A fitted model's guesses for known or invented materials (not first-principles results)

When the interface of Al0.125Ga0.875As0.375Sb0.625 with AlAs (substrate: Cd0.125Mg0.875Se(110)) is calculated with ML-HSE06 with spin–orbit coupling (remark: this method failed a lab check), the electron barrier from Al0.125Ga0.875As0.375Sb0.625 into AlAs is 0.1 eV.